Surrogate-model predictions

ML-estimated r2SCAN+rVV10 gives Fm-3m LuS(100) on Fm-3m DyH2(110) an ideal work of separation of 1.01 J/m2.